Surrogate-model predictions for materials that may not exist:

Task: estimate the ML-DFT (r2SCAN) result for TaNPd2 (space group #123).
Answer: shear modulus 84 GPa

Task: estimate the ML-DFT (r2SCAN) result for MnSn2B4Ir6C2 (space group #221).
Answer: shear modulus 90 GPa